| formula | space group | functional | rigidity modulus [GPa] |
|---|---|---|---|
| Cu2YDySe2S2 | P1 | ML-r2SCAN+U | 34.6 |
| BiCa2Br | C2/c | ML-r2SCAN | 16.7 |
| Al3Cu2Si2BiO12 | Cc | ML-r2SCAN | 70 |
| Ti2Si3As | Aea2 | ML-r2SCAN | 103 |
| Sn2UNa | R3 | ML-r2SCAN+rVV10 | 23.6 |
| Ba2Sr2Si3Ge3 | R-3m | ML-r2SCAN | 29.4 |
| KNa2In4Hf6N13 | P-3m1 | ML-r2SCAN+rVV10 | 76 |
| Hf2Pr3S8Br | C2/c | ML-r2SCAN | 28.2 |
| Nb2ZrC2 | R-3m | ML-r2SCAN | 134 |
| GaPd2 | Pnma | ML-r2SCAN | 44.9 |
| Ge2VSe4 | P-3m1 | ML-r2SCAN+rVV10 | 20.4 |
| Ca2Zr7O16 | R-3 | ML-r2SCAN | 91 |